# A fitted model's guesses for possibly hypothetical materials

crystal  theory  remark  valence-band edge of the film above that of the substrate [eV]
F-43m AlP(100) on P42/mnm SnO2(100)  ML-r2SCAN+rVV10 with HSE06 band edges  -  2.46
LiBr(100)/MgSe2(110) interface  ML-r2SCAN+rVV10 with HSE06 band edges  -  -1.92
F-43m CuI(110) on Fd-3m La2Hf2O7(110)  ML-r2SCAN+rVV10 with HSE06 band edges  -  2.36
AcOBr(001)/LiCoO2(10-14) interface, fit 2  ML-r2SCAN+rVV10 with HSE06 band edges  -  -1.40
SrNb6O16(010)/SnO2(100) interface, fit 2  ML-r2SCAN+rVV10 with HSE06 band edges  -  0.73
Cs2Se3(010)/hexagonal MoTe2(0001) interface  ML-r2SCAN+rVV10 with HSE06 band edges  -  0.41
KrF2(112)/RbHoS2(0001) interface  ML-r2SCAN+rVV10 with HSE06 band edges  4f levels left out  -3.36
Fm-3m SrS(100) on Fd-3m Si(100), fit 2  ML-r2SCAN+rVV10 with HSE06 band edges  -  -2.12
cubic ZnS(110)/orthorhombic SrTiO3(100) interface  ML-r2SCAN+rVV10 with HSE06 band edges  -  1.37
Bi2TeO6(010)/TiO2(101) [I41/amd] interface, fit 3  ML-r2SCAN+rVV10 with HSE06 band edges  -  0.39
Pna21 ZnCl2(010) on R-3c MgCO3(10-14)  ML-r2SCAN+rVV10 with HSE06 band edges  -  0.49
Fm-3m AgCl(100) on P-3m1 CdMg2N2(0001)  ML-r2SCAN+rVV10 with HSE06 band edges  -  -1.13
P213 ZrOS(110) on Pnma Sb2Te3(100)  ML-r2SCAN+rVV10 with HSE06 band edges  -  -1.61
AlGa3N4(010) [wurtzite (11-20)]/BaZnOS(001) interface  ML-r2SCAN+rVV10 with HSE06 band edges  -  -0.62
orthorhombic BaTiO3(010)/PtP2(110) interface  ML-r2SCAN+rVV10 with HSE06 band edges  -  -2.65
SrGeTeO6(0001)/RbLaO2(0001) interface  ML-r2SCAN+rVV10 with HSE06 band edges  -  -2.13
R-3c Ga2O3(01-12) on Fm-3m MgO(100)  ML-r2SCAN+rVV10 with HSE06 band edges  -  -0.02
La2SiO5(10-1)/Nd2O2S(0001) interface  ML-r2SCAN+rVV10 with HSE06 band edges  4f levels left out  -1.27
SrO(100)/PbI2(0001) [4H polytype] interface, fit 2  ML-r2SCAN+rVV10 with HSE06 band edges  -  1.48
SrHCl(001)/SnS2(0001) interface  ML-r2SCAN+rVV10 with HSE06 band edges  -  0.45
Th2N2Te(102)/SmSF(001) interface  ML-r2SCAN+rVV10 with HSE06 band edges  4f levels left out  1.86
Sb2TeSe2(0001)/Cs2SnCl6(111) interface  ML-r2SCAN+rVV10 with HSE06 band edges  -  2.96
BiCuS2(001)/ThO2(110) interface  ML-r2SCAN+rVV10 with HSE06 band edges  -  1.14
BaMg2As2(0001)/Bi2Te3(0001) interface  ML-r2SCAN+rVV10 with HSE06 band edges  -  0.84
P-3m1 BaMg2Sb2(10-11) on Pm-3m BaSnO3(100)  ML-r2SCAN+rVV10 with HSE06 band edges  -  3.11
cubic ZrO2(110)/Ba4Ta2O9(0001) interface, fit 2  ML-r2SCAN+rVV10 with HSE06 band edges  -  -0.13
F-43m BeTe(110) on P42/mnm SnO2(100), fit 3  ML-r2SCAN+rVV10 with HSE06 band edges  -  3.19
Cs2TeCl6(100)/InSe(0001) [P-6m2] interface  ML-r2SCAN+rVV10 with HSE06 band edges  -  -0.23
Ca3WO6(001)/InGaAs2(100) [zincblende (110)] interface  ML-r2SCAN+rVV10 with HSE06 band edges  -  -3.22
Pm-3m CsAu(110) on Pm-3m BaSnO3(100)  ML-r2SCAN+rVV10 with HSE06 band edges  -  2.06
BeSe(110)/RbCaF3(110) interface  ML-r2SCAN+rVV10 with HSE06 band edges  -  4.84
cubic GaN(110)/BaAgSb(10-12) interface  ML-r2SCAN+rVV10 with HSE06 band edges  -  -2.37